Surrogate-model predictions

Compound & Symmetry & Case & Functional & Remark & Result \\
\hline
HfO$_{2}$ (hafnium oxide) & Pca2$_{1}$ & beryllium atom occupying a hafnium lattice site next to a tantalum atom occupying a hafnium lattice site (Be$_{\mathrm{Hf}}$–Ta$_{\mathrm{Hf}}$) & estimated HSE06 hybrid DFT & shallow levels aren't counted & trap depth E$_{c}$ − E$_{t}$ (6-/5-) 0.24 eV \\
monoclinic zirconia & - & carbon atom occupying an oxygen lattice site next to interstitial oxygen (C$_{\mathrm{O}}$–O$_{\mathrm{i}}$) & ML-predicted HSE06 hybrid DFT & - & pairing energy for C$_{\mathrm{O}}^{2-}$ + O$_{\mathrm{i}}^{2-}$ ⇌ (C$_{\mathrm{O}}$-O$_{\mathrm{i}}$)$^{4-}$ (positive = bound) -0.59 eV \\